Within ML-r2SCAN+rVV10, Fm-3m Ag(100) on P63/mmc Nb4AlC3(0001) (remark: this method failed a lab check) is found to have an ideal work of separation of 3.13 J m⁻².
cubic LaPt$_2$ (111) on cubic ScF$_3$ (100) was studied in ML-r2SCAN+rVV10 (remark: this method failed a lab check), where its ideal work of separation equals 1.32 J m⁻².
P2/c YTaO4(010) on F-43m GaAs(110) was studied in ML-r2SCAN+rVV10 (remark: this method failed a lab check), where its ideal work of separation equals 0.48 J m⁻².
Within ML-r2SCAN+rVV10, tetragonal TiAl$_3$ (001) on orthorhombic GeSe (001) (remark: this method failed a lab check) is found to have an ideal work of separation of 1.93 J m⁻².
orthorhombic SrZnO$_2$ (001) on cubic BeSe (110) was studied in ML-r2SCAN+rVV10 (remark: this method failed a lab check), where its ideal work of separation equals 1.47 J m⁻².
tetragonal NbO$_2$ (100) on cubic TiN (100) was studied in ML-r2SCAN+rVV10 (remark: this method failed a lab check), where its ideal work of separation equals 1.20 J m⁻².
Within ML-r2SCAN+rVV10, rhombohedral Bi$_4$Se$_3$ (0001) on monoclinic NbAs$_2$ (001), lattice match 4 (remark: this method failed a lab check) is found to have an ideal work of separation of 1.50 J m⁻².
Within ML-r2SCAN+rVV10, hexagonal LaSeF (0001) on cubic LaN (100) (remark: this method failed a lab check) is found to have an ideal work of separation of 1.06 J m⁻².
Pm-3m ScPt3(110) on F-43m NbRuSb(110) was studied in ML-r2SCAN+rVV10 (remark: this method failed a lab check), where its ideal work of separation equals 4.03 J m⁻².
Fm-3m PbSe(100) on P-3m1 SrMg2Sb2(0001) was studied in ML-r2SCAN+rVV10 (remark: this method failed a lab check), where its ideal work of separation equals 0.73 J m⁻².
cubic PbSe (110) on cubic RbI (100) was studied in ML-r2SCAN+rVV10 (remark: this method failed a lab check), where its ideal work of separation equals 0.32 J m⁻².
Within ML-r2SCAN+rVV10, cubic NdMg$_2$ (111) on hexagonal Pt$_2$B (0001) (remark: this method failed a lab check) is found to have an ideal work of separation of 3.64 J m⁻².
Within ML-r2SCAN+rVV10, rhombohedral Ti$_5$Al$_2$C$_3$ (0001) on hexagonal NbN (10-11) (remark: this method failed a lab check) is found to have an ideal work of separation of 4.07 J m⁻².
R-3m Bi(0001) on P63/mmc MoSe2(0001) was studied in ML-r2SCAN+rVV10 (remark: this method failed a lab check), where its ideal work of separation equals 0.31 J m⁻².
Within ML-r2SCAN+rVV10, cubic Pt (110) on hexagonal WSe$_2$ (0001) (remark: this method failed a lab check) is found to have an ideal work of separation of 1.25 J m⁻².
trigonal Ge$_2$Sb$_2$Te$_5$ (0001) on rhombohedral CaCO$_3$ (0001) was studied in ML-r2SCAN+rVV10 (remark: this method failed a lab check), where its ideal work of separation equals 0.25 J m⁻².
Within ML-r2SCAN+rVV10, hexagonal HfB$_2$ (0001) on cubic CuI (110), lattice match 2 (remark: this method failed a lab check) is found to have an ideal work of separation of 2.03 J m⁻².
I41/amd TbVO4(110) on P63/mmc Zr(0001) was studied in ML-r2SCAN+rVV10 (remark: this method failed a lab check), where its ideal work of separation equals 2.89 J m⁻².
Fm-3m LaSe(100) on R3c BiFeO3(11-20) was studied in ML-r2SCAN+rVV10 (remark: this method failed a lab check), where its ideal work of separation equals 2.33 J m⁻².
Within ML-r2SCAN+rVV10, cubic Nb$_3$Pt (110) on tetragonal TaO$_2$ (100) (remark: this method failed a lab check) is found to have an ideal work of separation of 2.91 J m⁻².
Within ML-r2SCAN+rVV10, cubic Al (100) on orthorhombic SrCaSn (100) (remark: this method failed a lab check) is found to have an ideal work of separation of 1.02 J m⁻².
Within ML-r2SCAN+rVV10, cubic InAs (110) on cubic In$_2$O$_3$ (110) (remark: this method failed a lab check) is found to have an ideal work of separation of 0.97 J m⁻².
Within ML-r2SCAN+rVV10, orthorhombic MgSiN$_2$ (010) on monoclinic Sb$_2$AsS$_2$ (20-1) (remark: this method failed a lab check) is found to have an ideal work of separation of 0.61 J m⁻².
rhombohedral Y$_2$C (10-14) on cubic CaF$_2$ (111) was studied in ML-r2SCAN+rVV10 (remark: this method failed a lab check), where its ideal work of separation equals 0.64 J m⁻².
tetragonal CdZnTe$_2$ (100) [zincblende (110)] on tetragonal CaMoO$_4$ (001) was studied in ML-r2SCAN+rVV10 (remark: this method failed a lab check), where its ideal work of separation equals 0.28 J m⁻².
cubic AlSb (110) on hexagonal SrPd$_5$ (0001) was studied in ML-r2SCAN+rVV10 (remark: this method failed a lab check), where its ideal work of separation equals 2.81 J m⁻².
Within ML-r2SCAN+rVV10, cubic La$_2$Sn$_2$O$_7$ (100) on InSe (0001) (P6$_3$/mmc) (remark: this method failed a lab check) is found to have an ideal work of separation of 0.35 J m⁻².
monoclinic Ga$_2$Se$_3$ (010) on rhombohedral CaPdF$_6$ (01-12) was studied in ML-r2SCAN+rVV10 (remark: this method failed a lab check), where its ideal work of separation equals 0.75 J m⁻².
Within ML-r2SCAN+rVV10, rhombohedral AgScO$_2$ (01-12) on cubic ScPd$_3$ (111) (remark: this method failed a lab check) is found to have an ideal work of separation of 2.03 J m⁻².
Within ML-r2SCAN+rVV10, monoclinic ZnV$_2$O$_6$ (001) on orthorhombic RuP$_2$ (101) (remark: this method failed a lab check) is found to have an ideal work of separation of 1.20 J m⁻².
Pa-3 MgTe2(100) on R-3m KLaS2(0001), fit 2 was studied in ML-r2SCAN+rVV10 (remark: this method failed a lab check), where its ideal work of separation equals 0.18 J m⁻².
Within ML-r2SCAN+rVV10, orthorhombic Ba$_2$ZnBi$_2$ (010) on tetragonal TeO$_2$ (100) (remark: this method failed a lab check) is found to have an ideal work of separation of 1.15 J m⁻².